compound, space group, case, functional, remark, transition level below conduction band (0/-1) [eV]
Sb2Te2S, "R-3m, rhombohedral", N-for-S substitution (N_{S}), ML-r2SCAN+rVV10 with HSE06 band edges, further charges may be stable, 0.43
Mg3SeS2, "C2/c, monoclinic", As-for-S substitution (As_{S}), ML-HSE06, further charges may be stable, 2.27
AgYO2, "P-3m1, trigonal", Mg-for-Y substitution (Mg_{Y}), ML-DD-RSH-CAM, further charges may be stable, 3.25
Ag2CdGeTeSe3, "Cm, monoclinic", Zr-for-Ge substitution (Zr_{Ge}), ML-r2SCAN+rVV10 with HSE06 band edges, further charges may be stable, 0.01
Ba2CeTiO6, "P4mm, tetragonal", Gd-for-Ce substitution (Gd_{Ce}), ML-HSE06, further charges may be stable; 4f levels left out, 3.16
CsKMgH4, "Cmcm, orthorhombic", missing H atom (v_{H}), ML-HSE06, further charges may be stable, 0.36
InAl2P3, "Cc, monoclinic", Mg-for-Al substitution (Mg_{Al}), ML-HSE06, further charges may be stable, 2.28
Ta2Se5, "C2/m, monoclinic", missing Ta atom (v_{Ta}), ML-r2SCAN with HSE06 band edges, further charges may be stable, 0.35